Surrogate-model predictions

NiMnSb(100) on top of LaGa2(10-12) by ML-estimated r2SCAN+rVV10 -> ideal work of separation 2.61 J m⁻²
Al(111) on MoB2(01−12) (rhombohedral MoB2 structure) by ML-estimated r2SCAN+rVV10 (remark: this method has passed no lab check, and failed one on pairs that react) -> ideal work of separation 3.03 J m⁻²
TaN(11-20) [P-62m] on top of β-Co(110) by ML-estimated r2SCAN+rVV10 -> ideal work of separation 2.84 J m⁻²
P4/mmm MnIr(110) on F-43m BeSe(110) by ML-estimated r2SCAN+rVV10 (remark: this method failed a lab check: work of separation) -> ideal work of separation 1.68 J m⁻²
Fe(110) on top of InS(100) by ML-estimated r2SCAN+rVV10 (remark: this method failed a lab check: work of separation) -> ideal work of separation 2.32 J m⁻²
VIr3(100) on top of Bi2Te3(0001) by ML-estimated r2SCAN+rVV10 (remark: this method failed a lab check: work of separation) -> ideal work of separation 1.96 J m⁻²
Mo(110)/NiSi2(110) interface by ML-estimated r2SCAN+rVV10 (remark: this method has passed no lab check, and failed one on pairs that react) -> ideal work of separation 4.35 J m⁻²
Au(001)/Mo2C(110) interface by ML-estimated r2SCAN+rVV10 (remark: this method has passed no lab check, and failed one on pairs that react) -> ideal work of separation 3.32 J m⁻²
Ta5Si3(211) on top of TaSb2(001) by ML-estimated r2SCAN+rVV10 -> ideal work of separation 3.57 J m⁻²
MoP(10-11) on top of RuO2(100) by ML-estimated r2SCAN+rVV10 -> ideal work of separation 3.11 J m⁻²
NdPt2(100) on top of Hf5Te4(100) by ML-estimated r2SCAN+rVV10 -> ideal work of separation 1.67 J m⁻²
CrB(021) on top of TaB2(10-11) by ML-estimated r2SCAN+rVV10 -> ideal work of separation 5.24 J m⁻²